Compound & Symmetry & Case & Theory & Result \\
\hline
CuTi$_{6}$Ge$_{9}$B & Cmmm & (151) surface & ML-RPBE & Cl adsorption energy (RPBE) -1.40 eV \\
Ba$_{9}$SiB$_{3}$As$_{3}$O$_{11}$ & P1 & - & ML-r²SCAN & estimated band gap E$_{g}$ 1.97 eV \\